README: all listed values are machine-learned estimates of what the stated method would give and should not be cited as calculations or measurements. Some random noise has been added.

Within the ML-r2SCAN+rVV10 approximation, the relaxed adhesion energy (work per area to split the interface, minimized over which surface keeps the impurity) for the TiN(001)/Al2O3(0001) (corundum structure) stack with 4.1 atoms of H per square nanometre between the layers (remark: this method failed a lab check: a work of adhesion's change between two substrates) takes the value 0.5 J/m2.
The ML-r2SCAN relaxed interfacial work of separation for an interface holding an amount of C equivalent to 0.13 ML between Co(0001) and ZrO2(001) (baddeleyite structure) (remark: not checked against measurements) is 1.8 J/m2.
Within ML-r2SCAN+rVV10, the relaxed interfacial work of separation for a layer of Ag(111) on a substrate of LaOBr(001) (matlockite structure) with 8.2e14 Ti atoms per square centimetre sandwiched between them (remark: this method failed a lab check: a work of adhesion's change between two substrates) comes to 0.8 J/m2.
Turning to Ta(110) on AlF3(01-12) (rhombohedral trifluoride structure) with 12.5 atoms of Cl per square nanometre trapped beneath the film (remark: not checked against measurements), the ML-r2SCAN work of separation (relaxed separated slabs minus the joined interface, per unit area, with the impurity on its preferred side) amounts to 0.0 J/m2.
The ML-r2SCAN result for the interfacial work of separation (both surfaces relaxed, impurity retained by the one that binds it more strongly) of the Pb(001)/MnP-type NiSi(111) interface after the addition of 9.7 atoms of C per square nanometre (remark: not checked against measurements) is about 0.7 J/m².
For a system consisting of an overlayer of Pd(111) on C-ended tungsten carbide-type WC(0001) with an amount of H equivalent to 0.23 ML at the buried interface (remark: not checked against measurements), the ML-r2SCAN relaxed separation work (lower of the values for leaving the impurity on the film or on the substrate) is about 3.7 J/m².
With exchange and correlation described by ML-r2SCAN+rVV10, the relaxed film-substrate work of separation for the Pd(001)/C-ended tungsten carbide-type WC(0001) junction incorporating a sheet density of 9.1e14 B atoms per cm² (remark: this method has passed no lab check, and failed one on pairs that react) is 2.3 J/m².
The ML-r2SCAN value of the relaxed work of separation (cost per unit area of detaching the film, with the impurity on the more favourable face) for Nb(110) deposited over 12.8 B atoms per square nanometre on rock salt-type MgO(001) (remark: not checked against measurements) is 0.3 J/m².
ML-r2SCAN predicts the work of separation (relaxed, with the impurity staying on whichever surface gives the lower energy) for Pt(111) on fluorite-type CaF2(111) with H impurities at 3.4e14 cm⁻² trapped beneath the film (remark: not checked against measurements) to be 0.2 J/m².
The ML-r2SCAN value of the work of separation (relaxed separated slabs minus the joined interface, per unit area, with the impurity on its preferred side) for Pt(111) in contact with fluorite-type CeO2(111) across an interface containing 1/2 ML of S (remark: not checked against measurements) is 0.1 J/m2.
As for the Ga(010)/MgF2(110) (rutile structure) stack with Al at 1.38 monolayer coverage between the layers (remark: not checked against measurements), the relaxed interfacial work of separation with ML-r2SCAN comes out at 0.5 J/m².
